Rough figures, taken from calculations and perturbed at random

approximate hybrid DFT (HSE06) predicts that a Cd substitutional on Ga neighboring a Sc substitutional on Ga (Cd_Ga–Sc_Ga) in GaN has an association energy (> 0 is attractive) for Cd_Ga^0 + Sc_Ga^0 -> (Cd_Ga–Sc_Ga)^0 of 0.06 eV. approximate hybrid DFT (HSE06) gives interstitial As diffusion in bixbyite In2O3 (space group Ia-3, no. 206) (charge state +5) (remark: r2SCAN's barrier changed by -0.31 eV from the smaller supercell to the larger, so it may not be converged in the cell's size; In r2SCAN a form with the displaced host atom further from the guest, or the host further rearranged, lies up to 0.2 eV below the lowest compact form) a barrier to long-range migration in three dimensions of 1.53 eV. approximate hybrid DFT (HSE06) gives a Nb substitutional on Zr neighboring the F interstitial (Nb_Zr–F_i) in monoclinic ZrO2 (space group P2_1/c, no. 14) (remark: Nb_Zr–F_i can rearrange into a lower defect; the host may rearrange around F_i(0); F_i can rearrange into a lower defect) an association energy (> 0 is attractive) for neutral defects of 2.65 eV. approximate hybrid DFT (HSE06) predicts that a vacancy of Hf next to a vacancy of O in monoclinic HfO2 (space group P21/c) (remark: v_Hf–v_O(-4) may not be converged) has a (-3/-4) thermodynamic transition level above the valence band edge of 5.85 eV. approximate DFT (r2SCAN) gives V_Ta-mediated Ti_Ta diffusion in WC-type TaN (space group P-6m2, no. 187) a migration barrier within the (0 0 1) plane of 4.09 eV. approximate DFT (r2SCAN) gives interstitial F diffusion in Au a barrier to long-range migration in three dimensions of 0.51 eV. approximate hybrid DFT (HSE06) predicts that a F substitutional on O neighboring a Ge substitutional on Al (F_O–Ge_Al) in sapphire (Al2O3) (remark: some electrons of F_O–Ge_Al(-3) may be the host's own; some electrons of F_O–Ge_Al(-4) may be the host's own) has a (-3/-4) thermodynamic transition level above the valence band edge of 6.97 eV. approximate hybrid DFT (HSE06) gives a W substitutional on Mo neighboring the H interstitial (W_Mo–H_i) in 2H-MoS2 (space group P6_3/mmc, no. 194) an association energy (> 0 is attractive) for W_Mo^0 + H_i^+1 -> (W_Mo–H_i)^+1 of 0.11 eV. approximate hybrid DFT (HSE06) predicts that an arsenic–gallium divacancy (V_As–V_Ga) in CuAu-type InGaAs2 (alloy with ordered site occupancy) (remark: v_Ga can rearrange into a lower defect) has an association energy (> 0 is attractive) for V_As^+1 + V_Ga^-1 -> (V_As–V_Ga)^0 of 1.82 eV. approximate hybrid DFT (HSE06) predicts that a Ga substitutional on Cd neighboring an In substitutional on Cd (Ga_Cd–In_Cd) in CdTe has an association energy (> 0 is attractive) for neutral defects of 0.24 eV. approximate DFT (r2SCAN) predicts that Ar migration by the interstitial mechanism in SiC (space group P63mc) (4H, charge 0) (remark: At the highest saddle the closed shell isn't the lowest electronic state) has a migration barrier within the (0 0 1) plane of 1.88 eV. approximate hybrid DFT (HSE06) predicts that Pt on Si's site next to Te on Si's site in diamond cubic Si (space group Fd-3m) has an association energy (> 0 is attractive) for Pt_Si^-1 + Te_Si^+1 -> (Pt_Si–Te_Si)^0 of 1.49 eV.